Estimates for ideal, clean interfaces

Fm-3m LaTe(100) on I4/m Nb5Se4(100) by ML-r²SCAN+rVV10 => work of separation 0.51 J/m²